ML estimates (not first-principles results):

With ML-r2SCAN, we obtain for a-Ni–N (78 at.% Ni and 22 at.% N) (remark: a learned potential made the glass; the modulus is about 15% above a fully relaxed glass's) a Young's modulus (Y) of 118 GPa.
With ML-r²SCAN+rVV10, we obtain for As2 Ga3 In3 S8 Zn2 (P1) a static εr of 9.9.
Calculations on Ca2RhIrN2 (calcium rhodium iridium nitride) (C2/m) with ML-HSE06 yield a predicted electronic band gap of 0.00 eV.
With ML-r2SCAN, we obtain for Nd2Hf2Ga3 intermetallic (C2/m) a shear modulus μ of 44.6 GPa.
Calculations on Mn2SnPd4S10 (P2/m) with ML-r2SCAN yield a shear modulus μ of 25.3 GPa.
Calculations on the interface of In0.3125Ga0.6875As0.3125Sb0.6875 with In0.5625Al0.4375As0.125Sb0.875 on InAs(001) with ML-HSE06 with spin–orbit coupling (remark: this method failed a lab check) yield a conduction-band edge of In0.5625Al0.4375As0.125Sb0.875 above that of In0.3125Ga0.6875As0.3125Sb0.6875 of 0.60 eV.
Calculations on C7NBrF4 (Pna21) with ML-r²SCAN+rVV10 (remark: without LO-TO splitting) yield a highest-frequency Γ mode without LO–TO splitting of 2020 cm⁻¹.
Calculations on a neutral Te monovacancy in Au2 Si1 Te4 Zn1 (I-42m) (Te-rich chemical potentials) with ML-r²SCAN+rVV10 yield a formation energy E_f of 1.58 eV.
Calculations on cubic KI (110)/cubic AlAs (110) with ML-r²SCAN+rVV10 (remark: this method failed a lab check) yield a work of separation per unit area of 0.29 J/m^2.
With ML-r²SCAN+rVV10, we obtain for cubic Ag3PO4 (100)/cubic SrS (100) (remark: this method failed a lab check) a work of separation per unit area of 1.20 J/m^2.
With an ML model of a dielectric-dependent hybrid with spin–orbit coupling, we obtain for the interface of β-AlxIn1−xGaO3 (x = 0.5) with β-Al0.5In0.25Ga1.25O3 on β-Al1.5Ga0.5O3(010) (remark: this method failed a lab check) a valence-band edge of β-Al0.5In0.5GaO3 above that of β-Al0.5In0.25Ga1.25O3 of 0.15 eV.
With an ML model of a learned potential, we obtain for a-Ge–Sb–Se (32 at.% Ge, 5 at.% Sb and 63 at.% Se) a mass density of 4.29 g/cm³.